Estimates for ideal, clean interfaces

ML-estimated r2SCAN+rVV10 gives cubic C(110) with an orthorhombic Pb3O4(100) overlayer an interface separation energy of 2.2 J/m2. ML-estimated r2SCAN+rVV10 gives zinc-blende ZnTe(110) with a rhombohedral RbErO2(0001) overlayer an interface separation energy of 0.2 J/m2. ML-estimated r2SCAN+rVV10 predicts that tetragonal Pd4Se(001) with a tetragonal Hf3Ge2(110) overlayer has an interface separation energy of 5.1 J/m2. ML-estimated r2SCAN+rVV10 gives Pt3Sn(111)/SrMoO4(001) (remark: this method failed a lab check: a work of adhesion's change between two substrates) a work of interfacial separation per unit area of 0.7 J/m2. ML-estimated r2SCAN+rVV10 predicts that Cmcm FeAl6(100) on P21/m Pt6Si5(001) has an interface separation energy of 3 J/m2. ML-estimated r2SCAN+rVV10 gives orthorhombic Bi2TeO5(100) with a cubic CoGa(110) overlayer (remark: this method failed a lab check: work of separation) an interface separation energy of 0.7 J/m2. ML-estimated r2SCAN+rVV10 gives triclinic HfZrO4(110) [baddeleyite (110)] with a TaN(11-20) (P-62m) overlayer (remark: this method failed a lab check: work of separation) an interface separation energy of 1.3 J/m2. ML-estimated r2SCAN+rVV10 predicts that monoclinic BiO2(111) with an orthorhombic Pt3Ge2(100) overlayer (remark: this method failed a lab check: work of separation) has an interface separation energy of 2.4 J/m2.